Rough figures, taken from calculations and perturbed at random

{"compound": "CaF2", "space_group": "Fm-3m", "system": "Br migration by the interstitial mechanism, fluorite-type, charge -1", "method": "approximate DFT (r2SCAN)", "(1 1 1) in-plane migration barrier [eV]": 0.18}
{"compound": "bixbyite Sc2O3", "system": "B interstitial migration, +3 charge state", "method": "approximate DFT (r2SCAN)", "three-dimensional migration energy [eV]": 2.36}
{"compound": "SiC", "space_group": "F-43m", "system": "Sn migration by the vacancy mechanism, 3C, on Si's site, paired with a vacancy of Si, charge +1, unpaired electrons: 1", "method": "approximate hybrid DFT (HSE06)", "three-dimensional migration energy [eV]": 7.89}
{"compound": "bixbyite In2O3", "system": "La interstitial migration, +3 charge state", "method": "approximate hybrid DFT (HSE06)", "three-dimensional migration energy [eV]": 2.25}
{"compound": "θ-Al2O3", "system": "Hf interstitial migration, +2 charge state", "method": "approximate hybrid DFT (HSE06)", "remark": "r2SCAN's barrier changed by +0.30 eV from the smaller supercell to the larger, so it may not be converged in the cell's size", "migration barrier along [0 1 0] [eV]": 2.32}
{"compound": "wurtzite GaN", "system": "P interstitial migration, +3 charge state", "method": "approximate DFT (r2SCAN)", "(0 0 1) in-plane migration barrier [eV]": 0.51}
{"compound": "zinc-blende ZnSe", "system": "Br interstitial migration, -1 charge state", "method": "approximate DFT (r2SCAN)", "three-dimensional migration energy [eV]": 0.01}
{"compound": "anatase TiO2", "system": "W interstitial migration, +4 charge state", "method": "approximate hybrid DFT (HSE06)", "three-dimensional migration energy [eV]": 2.03}
{"compound": "tetragonal SrTiO3", "system": "Li interstitial migration, +1 charge state", "method": "approximate hybrid DFT (HSE06)", "three-dimensional migration energy [eV]": 0.14}
{"compound": "β-Si3N4", "system": "In interstitial migration, +1 charge state", "method": "approximate hybrid DFT (HSE06)", "migration barrier along [0 0 1] [eV]": 0.08}
{"compound": "GeO2", "space_group": "P3121", "system": "B migration by the interstitial mechanism, α-quartz, charge +3", "method": "approximate hybrid DFT (HSE06)", "remark": "r2SCAN's barrier changed by +0.32 eV from the smaller supercell to the larger, so it may not be converged in the cell's size", "migration barrier along [0 0 1] [eV]": 0.84}